Calculated results with some random noise added

crystal & space group & system & functional & remark & result \\
\hline
4H-SiC & P63mc & complex of a P_Si substitution and an extra, interstitial N atom & approximate HSE06 & N_i can rearrange into a lower defect & binding energy of the complex formed via P_Si(+1) + N_i(-1) → P_Si–N_i(0) 1.22 eV \\
β-Si3N4 & - & oxygen replacing a nitrogen atom beside boron replacing a silicon atom & approximate HSE06 & - & binding energy (attraction positive) for B_Si(-1) + O_N(+1) → B_Si–O_N(0) 1.91 eV \\
C & Fd-3m & mobile interstitial B with charge -1, diamond-cubic, unpaired electrons: 2 & approximate r2SCAN & - & diffusion barrier (in all three dimensions) 3.94 eV \\
baddeleyite (ZrO2) & - & C_O substitution next to a Ti atom occupying a Zr site & approximate HSE06 & some electrons of C_O–Ti_Zr(-3) may be the host's own & thermodynamic -2/-3 level above the valence band 4.59 eV \\
monoclinic HfO2 & - & In_Hf-H_i pair & approximate HSE06 & - & energy of the +1/0 transition above the valence band top 0.96 eV \\
θ-Al2O3 & - & vacancy-mediated Y_Al (V_Al partner) in charge state -3 & approximate r2SCAN & - & kinetic barrier to long-range diffusion (along [0 1 0]) 3.09 eV \\
wurtzite AlN & - & Ti occupying one Al site as a nearest neighbour of S at a site normally held by N & approximate HSE06 & - & fixed-charge binding energy for S_N(+1) + Ti_Al(+1) → S_N–Ti_Al(+2) -0.33 eV \\
hafnon, HfSiO4 & - & first-neighbour pair formed by the Hf monovacancy and Si occupying one Hf site & approximate HSE06 & the host may rearrange around Si_Hf–v_Hf(+3); the host may rearrange around v_Hf(+2) & binding energy (attraction positive) for Si_Hf(+1) + v_Hf(+2) → Si_Hf–v_Hf(+3) 1.59 eV \\
bixbyite Y2O3 & - & 1NN complex of substitutional Si on the Y site with one Hf atom in place of a host Y atom & approximate HSE06 & - & binding energy for Hf_Y(0) + Si_Y(-1) → Hf_Y–Si_Y(-1) 0.92 eV \\
anatase TiO2 & - & 1NN complex of Y at a site normally held by Ti with the Y_Ti substitutional defect & approximate HSE06 & the host may rearrange around Y_Ti–Y_Ti(+2); the host may rearrange around Y_Ti(+1) & complex binding energy, Y_Ti(+1) + Y_Ti(+1) → Y_Ti–Y_Ti(+2) 0.29 eV \\
zinc-blende GaAs & - & B in place of one Ga atom next to an O_As substitution & approximate HSE06 & the host may rearrange around O_As(-1) & energy gain upon B_Ga(0) + O_As(-1) → B_Ga–O_As(-1) 0.52 eV \\
wurtzite GaN & - & substitutional Sc on the Ga site adjacent to one C atom in place of a host Ga atom & approximate HSE06 & - & binding energy at E_F = the valence band's top 0.35 eV \\
diamond-cubic Ge & Fd-3m & C on Ge's site next to interstitial Li & approximate HSE06 & - & binding energy (positive if they attract) (between neutral defects) 0 eV \\
HfZrO4 & Pc & nearest-neighbour configuration of one Sc atom in place of a host Hf atom and Ti at a site normally held by Hf, an ordered alloy & approximate HSE06 & - & thermodynamic charge transition level (0/-1) from the valence band 0.48 eV \\
InGaZnO4 & P2/m & empty In lattice site immediately neighbouring the W-on-In substitution, an ordered alloy & approximate HSE06 & W_In(+3) may not be converged & binding energy (Fermi level at mid-gap) 3.74 eV \\
BN & F-43m & Sb migration by the interstitial mechanism, zinc-blende, charge -1 & approximate r2SCAN & - & migration barrier (in all three dimensions) 5.64 eV \\
diamond cubic Si & - & C on Si's site next to interstitial Na & approximate HSE06 & the host may rearrange around C_Si–Na_i(-1) & energy released by the reaction C_Si(0) + Na_i(+1) + 2 e⁻ → C_Si–Na_i(-1) -0.13 eV \\
wurtzite ZnO & P63mc & vacancy of O next to a vacancy of O & approximate HSE06 & - & binding energy (positive if they attract) (v_O(0) + v_O(+2) → v_O–v_O(+2)) 0.08 eV \\
bixbyite In2O3 & Ia-3 & one Ti atom in place of a host In atom as a nearest neighbour of N at a site normally held by O & approximate HSE06 & - & E(+2/0) − E_VBM 1.78 eV \\
rock-salt MgO & - & interstitial Zn, q = 0 & approximate r2SCAN & - & migration barrier (in all three dimensions) 0.77 eV \\
Au & - & diffusing F interstitials, fcc & approximate r2SCAN & - & kinetic barrier to long-range diffusion (in all three dimensions) 0.12 eV \\